Output of a DFT surrogate (not calculations)

| Compound | Method | Remark | DC dielectric constant |
|---|---|---|---|
| melt-quenched amorphous B-Si-Al-O (cation ratio B:Si:Al = 59:34:7) | ML-DFT (r2SCAN) | a learned potential made the glass | 3.68 |
| melt-quenched amorphous Si27.8Mg14.3O34.2N23.8 | ML-DFT (r2SCAN) | a learned potential made the glass | 8.1 |
| melt-quenched amorphous Zr-Ge-W-O (cation ratio Zr:Ge:W = 60:25:15) | ML-DFT (r2SCAN) | a learned potential made the glass | 15.8 |
| melt-quenched amorphous silicon-nitrogen-oxygen (86 at.% Si, 10 at.% N and 4 at.% O, mass density 2.511 g cm⁻³) | ML-DFT (r2SCAN) | a learned potential made the glass | 17.1 |
| melt-quenched amorphous Sc-Ta-Hf-O (cation ratio Sc:Ta:Hf = 55:37:8) | ML-DFT (r2SCAN) | a learned potential made the glass | 20.5 |
| amorphous La53Si34Mg13 oxide | ML-DFT (r2SCAN) | a learned potential made the glass | 16.3 |
| melt-quenched amorphous Si30.3Nb4.1O55.1N10.5 | ML-DFT (r2SCAN) | a learned potential made the glass | 5.53 |
| melt-quenched amorphous Sr/Si-doped Al2O3 (20 cation % Sr and 3 cation % Si) | ML-DFT (r2SCAN) | a learned potential made the glass | 9.0 |
| melt-quenched amorphous germanium-selenium-sulfur (24 at.% Ge, 42 at.% Se and 34 at.% S) | ML-DFT (r2SCAN) | a learned potential made the glass | 6.47 |
| melt-quenched amorphous Nb-Ga-Zn-Si-O (cation ratio Nb:Ga:Zn:Si = 35:27:26:12) | ML-DFT (r2SCAN) | a learned potential made the glass | 13.9 |
| amorphous Si83Ba8Al5P4 oxynitride with 77% N | ML-DFT (r2SCAN) | a learned potential made the glass | 8.7 |
| amorphous lanthanum-titanium (95 at.% La and 5 at.% Ti, mass density 2.383 g cm⁻³) | ML-DFT (r2SCAN) | a learned potential made the glass | 17.0 |
| amorphous Fe57B26Na17 oxide | ML-DFT (r2SCAN) | a learned potential made the glass | 9.9 |
| amorphous Ga58Zn42 oxide | ML-DFT (r2SCAN) | a learned potential made the glass | 11.8 |
| melt-quenched amorphous Ta-Zr-Nb-O (cation ratio Ta:Zr:Nb = 53:36:11) | ML-DFT (r2SCAN) | a learned potential made the glass | 20.6 |
| melt-quenched amorphous Sn-Zn-Ga-O (cation ratio Sn:Zn:Ga = 63:28:9) | ML-DFT (r2SCAN) | a learned potential made the glass | 14.4 |
| melt-quenched amorphous Mg-Al-Zr-O (cation ratio Mg:Al:Zr = 49:32:19) | ML-DFT (r2SCAN) | a learned potential made the glass | 12.4 |
| melt-quenched amorphous germanium-tellurium-selenium (44 at.% Ge, 44 at.% Te and 12 at.% Se) | ML-DFT (r2SCAN) | a learned potential made the glass | 27.4 |
| melt-quenched amorphous germanium-selenium-sulfur (11 at.% Ge, 25 at.% Se and 64 at.% S) | ML-DFT (r2SCAN) | a learned potential made the glass | 5.60 |
| melt-quenched amorphous In-Ti-Zn-O (cation ratio In:Ti:Zn = 70:23:7) | ML-DFT (r2SCAN) | a learned potential made the glass | 18.8 |
| melt-quenched amorphous Si18.1Y12.2Hf6.6O53.6N9.5 | ML-DFT (r2SCAN) | a learned potential made the glass | 11.9 |
| melt-quenched amorphous Al17.8Hf14.2Y7.5O48.3N12.1 | ML-DFT (r2SCAN) | a learned potential made the glass | 15.5 |
| melt-quenched amorphous silicon-phosphorus-carbon (55 at.% Si, 26 at.% P and 19 at.% C, mass density 2.308 g cm⁻³) | ML-DFT (r2SCAN) | a learned potential made the glass | 16.3 |
| melt-quenched amorphous Ge-Ga-O (cation ratio Ge:Ga = 52:48) | ML-DFT (r2SCAN) | a learned potential made the glass | 8.9 |